Surrogate-model predictions (not first-principles results).

Mg₀.₁₂₅Zn₀.₈₇₅Se/ZnSe₀.₂₅S₀.₇₅ heterojunction, strained to ZnS₀.₉₃₇₅Se₀.₀₆₂₅ (001)
functional: ML-HSE06+SOC
remark: this method failed a lab check
hole barrier from Zn₀.₈₇₅Mg₀.₁₂₅Se into ZnS₀.₇₅Se₀.₂₅: 0.5 eV

In₀.₁₂₅Al₀.₆₂₅Ga₀.₂₅As/Al₀.₈₇₅In₀.₁₂₅P heterojunction, strained to AlAs (001)
functional: ML-HSE06+SOC
remark: this method failed a lab check
hole barrier from In₀.₁₂₅Al₀.₆₂₅Ga₀.₂₅As into In₀.₁₂₅Al₀.₈₇₅P: 0.5 eV

Ge/Ge₀.₈₇₅Si₀.₁₂₅ heterojunction, strained to Si₀.₇₂Ge₀.₂₈ (001)
functional: ML-HSE06+SOC
remark: this method failed a lab check
hole barrier from Ge into Si₀.₁₂₅Ge₀.₈₇₅: 0.1 eV

Ge₀.₆₂₅Si₀.₃₇₅/Sn₀.₀₉₃₇₅Ge₀.₉₀₆₂₅ heterojunction, strained to Si₀.₇₅Ge₀.₂₅ (001)
functional: ML-HSE06+SOC
remark: this method failed a lab check
hole barrier from Si₀.₃₇₅Ge₀.₆₂₅ into Ge₀.₉₀₆₂₅Sn₀.₀₉₃₇₅: -0.6 eV

AlP₀.₁₂₅As₀.₈₇₅/AlSb heterojunction, strained to AlAs₀.₁₈₇₅Sb₀.₈₁₂₅ (001)
functional: ML-HSE06+SOC
remark: this method failed a lab check
hole barrier from AlAs₀.₈₇₅P₀.₁₂₅ into AlSb: -0.5 eV

Cd₀.₆₈₇₅Hg₀.₃₁₂₅S/InP heterojunction, strained to InP (001)
functional: ML-HSE06+SOC
remark: this method failed a lab check
hole barrier from Hg₀.₃₁₂₅Cd₀.₆₈₇₅S into InP: -0.6 eV

In0.9375Al0.0625As0.9375Sb0.0625/GaSb on InSb(110)
functional: ML-HSE06+SOC
remark: this method failed a lab check
hole barrier from In₀.₉₃₇₅Al₀.₀₆₂₅As₀.₉₃₇₅Sb₀.₀₆₂₅ into GaSb: -0.4 eV

InP₀.₅₆₂₅As₀.₄₃₇₅/In₀.₅₆₂₅Al₀.₄₃₇₅As₀.₅₆₂₅P₀.₄₃₇₅ heterojunction, strained to InP (001)
functional: ML-HSE06+SOC
remark: this method failed a lab check
hole barrier from InAs₀.₄₃₇₅P₀.₅₆₂₅ into In₀.₅₆₂₅Al₀.₄₃₇₅As₀.₅₆₂₅P₀.₄₃₇₅: 0.2 eV

AlAs0.6875Sb0.3125/GaAs0.4375Sb0.5625 on GaAs(001)
functional: ML-HSE06+SOC
remark: this method failed a lab check
hole barrier from AlAs₀.₆₈₇₅Sb₀.₃₁₂₅ into GaAs₀.₄₃₇₅Sb₀.₅₆₂₅: -0.7 eV

Al₀.₄₃₇₅In₀.₅₆₂₅P/In₀.₃₇₅Al₀.₃₁₂₅Ga₀.₃₁₂₅As heterojunction, strained to Al₀.₉₃₇₅Ga₀.₀₆₂₅As (110)
functional: ML-HSE06+SOC
remark: this method failed a lab check
hole barrier from In₀.₅₆₂₅Al₀.₄₃₇₅P into In₀.₃₇₅Al₀.₃₁₂₅Ga₀.₃₁₂₅As: -0.7 eV

In₀.₂₅Al₀.₇₅As₀.₂₅P₀.₇₅/Zn₀.₈₇₅Mg₀.₁₂₅S₀.₃₁₂₅Se₀.₆₈₇₅ heterojunction, strained to AlP₀.₅Sb₀.₅ (001)
functional: ML-HSE06+SOC
remark: this method failed a lab check
hole barrier from In₀.₂₅Al₀.₇₅As₀.₂₅P₀.₇₅ into Zn₀.₈₇₅Mg₀.₁₂₅S₀.₃₁₂₅Se₀.₆₈₇₅: 0.5 eV

InSb₀.₆₈₇₅As₀.₃₁₂₅/Ge heterojunction, strained to InP (110)
functional: ML-HSE06+SOC
remark: this method failed a lab check
hole barrier from InAs₀.₃₁₂₅Sb₀.₆₈₇₅ into Ge: 0.3 eV